Estimated by a model fitted to DFT

When hexagonal MgTe (10-10) grown on orthorhombic FeSe2 (010) is calculated with surrogate r2SCAN+rVV10, the work of separation W_sep is 0.68 J/m^2.